Surrogate-model predictions (not first-principles results)

At the ML-r2SCAN+rVV10 shifted to the HSE06 gap level, KRbB2Br8 in P-3 shows a direct optical absorption onset E_onset at 10 μm⁻¹ of 6.48 eV.

At the ML-r2SCAN+U+rVV10 shifted to the HSE06 gap level, Fe3Li2Br6I2 in R-3m shows a direct optical absorption onset E_onset at 10 μm⁻¹ of 4.26 eV.

At the ML-r2SCAN shifted to the HSE06 gap level, thallium copper zinc fluoride (Tl2CuZnF6) in I4/mmm shows a direct optical absorption onset E_onset at 10 μm⁻¹ of 4.79 eV.

According to ML-r2SCAN+U shifted to the HSE06 gap, radium cobalt tungsten oxide (Ra2CoWO6) in P21/c has a direct optical absorption onset E_onset at 10 μm⁻¹ of 4.17 eV.

At the ML-r2SCAN+rVV10 shifted to the HSE06 gap level, CH6As5KS3 in P-1 shows a direct optical absorption onset E_onset at 10 μm⁻¹ of 3.11 eV.

According to ML-r2SCAN+rVV10 shifted to the HSE06 gap, C4Rb6F4Li2Co2O11Te4 in P-1 has a direct optical absorption onset E_onset at 10 μm⁻¹ of 4.27 eV.

At the ML-r2SCAN+rVV10 shifted to the HSE06 gap level, K2CaUSe4 in Cmcm shows a direct optical absorption onset E_onset at 10 μm⁻¹ of 3.33 eV.

At the ML-r2SCAN+U shifted to the HSE06 gap level, Ti7GeO12 in I4/m shows a direct optical absorption onset E_onset at 10 μm⁻¹ of 1.73 eV.

At the ML-r2SCAN+U shifted to the HSE06 gap level, sodium cerium nickel fluoride (NaCeNiF6) in P-31c shows a direct optical absorption onset E_onset at 10 μm⁻¹ of 8.26 eV.

According to ML-r2SCAN shifted to the HSE06 gap, Zn4CoS5 in I-4 has a direct optical absorption onset E_onset at 10 μm⁻¹ of 3.95 eV.

At the ML-r2SCAN+rVV10 shifted to the HSE06 gap level, cesium cadmium rhodium chloride (CsCdRhCl6) in P312 shows a direct optical absorption onset E_onset at 10 μm⁻¹ of 4.16 eV.

At the ML-r2SCAN+rVV10 shifted to the HSE06 gap level, RbLaZn2Cl8 in R-3 shows a direct optical absorption onset E_onset at 10 μm⁻¹ of 6.10 eV.

According to ML-r2SCAN+rVV10 shifted to the HSE06 gap, Si2As2Se6 in C2/m has a direct optical absorption onset E_onset at 10 μm⁻¹ of 2.31 eV.

At the ML-r2SCAN shifted to the HSE06 gap level, cesium silver yttrium oxide (Cs2AgY3O12) in R-3m shows a direct optical absorption onset E_onset at 10 μm⁻¹ of 2.80 eV.

At the ML-r2SCAN+rVV10 shifted to the HSE06 gap level, potassium mercury tin chloride (K2HgSnCl6) in Fm-3m shows a direct optical absorption onset E_onset at 10 μm⁻¹ of 2.52 eV.

According to ML-r2SCAN+U shifted to the HSE06 gap, strontium niobium fluoride (Sr2NbF6) in Cmmm has a direct optical absorption onset E_onset at 10 μm⁻¹ of 7.00 eV.

According to ML-r2SCAN shifted to the HSE06 gap, ZnAsP in P21/c has a direct optical absorption onset E_onset at 10 μm⁻¹ of 2.38 eV.

At the ML-r2SCAN+rVV10 shifted to the HSE06 gap level, thallium zinc telluride (Tl2ZnTe2) in Ibam shows a direct optical absorption onset E_onset at 10 μm⁻¹ of 1.97 eV.

At the ML-r2SCAN+rVV10 shifted to the HSE06 gap level, As28H32ZrN10O8 in P-1 shows a direct optical absorption onset E_onset at 10 μm⁻¹ of 3.25 eV.

At the ML-r2SCAN shifted to the HSE06 gap level, rubidium magnesium hydride (Rb3Mg2H7) in I4/mmm shows a direct optical absorption onset E_onset at 10 μm⁻¹ of 5.16 eV.

At the ML-r2SCAN shifted to the HSE06 gap level, MgSbAsO6 in P63/mcm shows a direct optical absorption onset E_onset at 10 μm⁻¹ of 5.68 eV.

According to ML-r2SCAN+rVV10 shifted to the HSE06 gap, Al2SrSe2S2 in Cccm has a direct optical absorption onset E_onset at 10 μm⁻¹ of 5.11 eV.

At the ML-r2SCAN shifted to the HSE06 gap level, cesium gold selenide (CsAuSe2) in Cmcm shows a direct optical absorption onset E_onset at 10 μm⁻¹ of 2.44 eV.

At the ML-r2SCAN shifted to the HSE06 gap level, Y(CO3)(OH) in P212121 shows a direct optical absorption onset E_onset at 10 μm⁻¹ of 7.74 eV.